* AsEr2 (#62): ML-DFT-r2SCAN width of hyperbolic range 0.000 eV
* AgCa6Mg (#139): ML-DFT-r2SCAN width of hyperbolic range 0.000 eV
* SrNi5 (P6/mmm): ML-DFT-r2SCAN width of hyperbolic range 0.000 eV
* MgYZn3 (#107): ML-DFT-r2SCAN width of hyperbolic range 0.000 eV
* B2NbTa2 (#71): ML-DFT-r2SCAN width of hyperbolic range 0.000 eV
* Mg14AuGe (P4/mmm): ML-DFT-r2SCAN width of hyperbolic range 0.000 eV
* Cd3NiSc4 (#123): ML-DFT-r2SCAN width of hyperbolic range 0.000 eV
* ordered Hf3Si2.25Sn0.75Pd2Rh (#65): ML-DFT-r2SCAN width of hyperbolic range 0.000 eV